{"formula": "film of Cu(001) on MgF₂(100)", "xc": "ML-r²SCAN+rVV10 with HSE06 band edges", "electron barrier [eV]": 2.56}
{"formula": "Ga(010) on YAlO3(001) (orthorhombic perovskite structure)", "xc": "ML-r²SCAN+rVV10 with HSE06 band edges", "electron barrier [eV]": 3.28}
{"formula": "Na(110) on In2O3(0001) (corundum structure)", "xc": "ML-r²SCAN+rVV10 with HSE06 band edges", "electron barrier [eV]": -0.74}
{"formula": "film of Os(0001) on NaTaO₃(001)", "xc": "ML-r²SCAN+rVV10 with HSE06 band edges", "electron barrier [eV]": 0.59}
{"formula": "film of Ag(111) on Li₂O(111)", "xc": "ML-r²SCAN+rVV10 with HSE06 band edges", "electron barrier [eV]": 5.06}
{"formula": "film of Rh(111) on MgTiO₃(0001)", "xc": "ML-r²SCAN+rVV10 with HSE06 band edges", "electron barrier [eV]": 2.28}
{"formula": "film of TiN(001) on Li₂O(111)", "xc": "ML-r²SCAN+rVV10 with HSE06 band edges", "electron barrier [eV]": 3.31}
{"formula": "film of Hf(0001) on Mg₂SiO₄(100)", "xc": "ML-r²SCAN+rVV10 with HSE06 band edges", "electron barrier [eV]": 2.26}
{"formula": "film of Pt₃Sn(111) on LaInO₃(100)", "xc": "ML-r²SCAN+rVV10 with HSE06 band edges", "electron barrier [eV]": 2.03}
{"formula": "film of Ni(001) on LaScO₃(001)", "xc": "ML-r²SCAN+rVV10 with HSE06 band edges", "electron barrier [eV]": 2.32}
{"formula": "film of TiN(001) on polar orthorhombic hafnia-type ZrO₂(210)", "xc": "ML-r²SCAN+rVV10 with HSE06 band edges", "electron barrier [eV]": 1.27}
{"formula": "Zr(0001) on MgCO3(10−14) (calcite structure)", "xc": "ML-r²SCAN+rVV10 with HSE06 band edges", "electron barrier [eV]": 2.02}
{"formula": "film of W(110) on corundum-type Ga₂O₃(011̄2)", "xc": "ML-r²SCAN+rVV10 with HSE06 band edges", "electron barrier [eV]": 0.86}
{"formula": "film of CuAu(101) on HfSiO₄(100)", "xc": "ML-r²SCAN+rVV10 with HSE06 band edges", "electron barrier [eV]": 2.86}
{"formula": "film of Fe(110) on Sr-ended SrZrO₃(101)", "xc": "ML-r²SCAN+rVV10 with HSE06 band edges", "electron barrier [eV]": 1.34}
{"formula": "Ru(0001) on HfSiO4(101) (zircon structure)", "xc": "ML-r²SCAN+rVV10 with HSE06 band edges", "electron barrier [eV]": 3.78}
{"formula": "film of Pd(001) on corundum-type Al₂O₃(011̄2)", "xc": "ML-r²SCAN+rVV10 with HSE06 band edges", "electron barrier [eV]": 4.65}
{"formula": "film of NiAl(110) on Li₂SiO₃(100)", "xc": "ML-r²SCAN+rVV10 with HSE06 band edges", "electron barrier [eV]": 3.24}
{"formula": "Cu(111) on TiO2-ended BaTiO3(001) (cubic perovskite structure)", "xc": "ML-r²SCAN+rVV10 with HSE06 band edges", "electron barrier [eV]": 0.00}
{"formula": "film of V(110) on Nb₂O₅(111)", "xc": "ML-r²SCAN+rVV10 with HSE06 band edges", "electron barrier [eV]": 0.27}
{"formula": "Zn(0001) on Al2O3(01−12) (corundum structure)", "xc": "ML-r²SCAN+rVV10 with HSE06 band edges", "electron barrier [eV]": 3.66}
{"formula": "film of Cu(111) on Sr-ended SrZrO₃(101)", "xc": "ML-r²SCAN+rVV10 with HSE06 band edges", "electron barrier [eV]": 1.99}
{"formula": "film of V(110) on Sr-ended SrZrO₃(101)", "xc": "ML-r²SCAN+rVV10 with HSE06 band edges", "electron barrier [eV]": 0.79}
{"formula": "film of Pd(111) on ZrSiO₄(101)", "xc": "ML-r²SCAN+rVV10 with HSE06 band edges", "electron barrier [eV]": 3.82}
{"formula": "Au(001) on ZnGa2O4(001) (spinel structure)", "xc": "ML-r²SCAN+rVV10 with HSE06 band edges", "electron barrier [eV]": 1.55}
{"formula": "film of Ag(001) on BeO(101̄0)", "xc": "ML-r²SCAN+rVV10 with HSE06 band edges", "electron barrier [eV]": 5.08}
{"formula": "film of Ag(001) on BaWO₄(101)", "xc": "ML-r²SCAN+rVV10 with HSE06 band edges", "electron barrier [eV]": 2.66}
{"formula": "film of Cu(001) on Na₂O(110)", "xc": "ML-r²SCAN+rVV10 with HSE06 band edges", "electron barrier [eV]": 0.82}
{"formula": "film of Ta(110) on Na₂O(111)", "xc": "ML-r²SCAN+rVV10 with HSE06 band edges", "electron barrier [eV]": 2.33}
{"formula": "Ag(001) on CeO2(111) (fluorite structure)", "xc": "ML-r²SCAN+rVV10 with HSE06 band edges", "electron barrier [eV]": 0.83}
{"formula": "film of Hf(0001) on Ta₂O₅(110)", "xc": "ML-r²SCAN+rVV10 with HSE06 band edges", "electron barrier [eV]": 0.58}
{"formula": "Ti(0001) on LiAlO2(100) (γ-LiAlO2 structure)", "xc": "ML-r²SCAN+rVV10 with HSE06 band edges", "electron barrier [eV]": 1.74}